Rough figures, taken from calculations and perturbed at random.

Note on the F-Al pair (F$_{O}$–Al$_{La}$) in hexagonal lanthana (P$\bar{3}$m1) (remark: a level of F_O(0) may be missing): pairing energy (neutral defects, > 0 is attractive) with approximate hybrid DFT (HSE06) is 1.12 eV.
[approximate hybrid DFT (HSE06)] The pairing energy (neutral defects, > 0 is attractive) for the Si-Ga pair (Si$_{Zn}$–Ga$_{Zn}$) in wurtzite zinc(II) oxide is about -0.7 eV.
Checked the approximate hybrid DFT (HSE06) pairing energy (neutral defects, > 0 is attractive) for the Sn-S pair (Sn$_{Ge}$–S$_{Ge}$) in diamond-cubic germanium (Fd$\bar{3}$m) and got about 0.21 eV.
The approximate hybrid DFT (HSE06) number for the pairing energy (neutral defects, > 0 is attractive) of the Ge-F pair (Ge$_{Ga}$–F$_{O}$) in β-gallium(III) oxide is about 0.0 eV.
According to approximate hybrid DFT (HSE06), the pairing energy (neutral defects, > 0 is attractive) for P on N's site next to Sc on Ga's site in wurtzite GaN (P63mc) equals about -0.4 eV.
If you need the pairing energy (neutral defects, > 0 is attractive) for the Li-Lu pair (Li$_{i}$–Lu$_{Hf}$) in baddeleyite-type hafnia, approximate hybrid DFT (HSE06) gives about 4.96 eV.
